Estimates, from a fitted model

ML-estimated thermal conductivity κ [W/(cm K)]:
KMo2O8Y = 0.031
Pr3BN2O3 = 0.024
LaCrBi10Br2O17 = 0.009
Ce0.9Pr0.1 = 0.074
SGe7 (Fd-3m, #227) = 0.061
CdGe0.92Si0.08P2 = 0.072
Ag0.1Ge0.9 (P6_3/mmc, #194) = 0.15
La4Mn2O13 = 0.025
CaIrS2O (P4/nmm) = 0.035
Cu3NbS2.47Se1.53 = 0.028
Rb0.75Cs0.25I = 0.010
H7Si2PO2 = 0.023
Zr1.12Ir0.9016Te0.0784Sb0.9 = 0.051
GdAs2H2CO6 (C2/m, #12) = 0.016
CaSc2Fe4F20 = 0.026
Cu3NbS3.7Se0.3 = 0.032